## SeTi₃ [P4₂/n, tetragonal]
ML-r²SCAN results
elastic shear modulus: 66 GPa

## CaZnInAg [Amm2]
ML-r²SCAN results
elastic shear modulus: 24 GPa